Estimates, from a fitted model

Columns: ML-estimated band gap [electron-volts]; ML-estimated Debye temperature [kelvins]; ML-estimated shear modulus [GPa]; ML-estimated thermal conductivity κ [W/(m K)]; ML-estimated microhardness [HV]
Y0.6Er0.4BiW2O9 | 3.33 323 45 1.38 546
K0.97PrTl0.03GeSe4 [P21] | 2.24 178 13 0.79 201
K2Ge0.93In0.07Cl5.93 | 3.65 185 6.8 0.97 94
Cd0.93Cu0.07S | 2.20 220 18 3.80 149
K2GeCuSe4 | 1.73 189 12 0.82 140
Fe2ZnSe3 | 1.10 227 21 3.46 183
Ba0.15Ca0.85Te | 3.38 228 24 2.93 170
BiCuSe2 | 0.67 183 20 0.76 134
Rb2BaNO3F3 | 4.39 207 11 0.79 78
AgBSe2 | 2.78 213 20 1.03 324
CdK5.8Rb0.2Te4 [P63mc] | 2.56 151 7.8 0.77 66
RbSnCl1.7Br1.3 | 2.82 146 7.9 0.52 47.3
Sr7.967Ca0.04Ge2.043Bi7.949Se24 | 0.70 192 21 0.469 126
BiSe0.14Te0.86Br | 0.64 134 11 0.57 83
Sn0.95Ru0.05O2 | 3.56 547 100 51 1247
K0.1Cs0.9Br | 6.90 143 8 0.66 18.7
Ag2ZnGeS4 | 2.54 254 20 0.74 253
Al2MgSe2O2 | 4.14 385 37 3.42 464
NaRbZnS2 | 3.52 260 17 1.29 130
Cs2AgBi0.59Sb0.41Br6 [Fm-3m] | 2.13 138 9 0.337 76
LiIn0.98P0.02Te2 [No. 122] | 1.78 171 11 2.77 133
PbZr0.47Ti0.53O3 | 3.56 303 42 1.77 472
Sn0.18Pb0.82Se | 0.05 176 26 1.23 54
CuTl3Nb2S12 [No. 14] | 1.22 195 14 1.00 166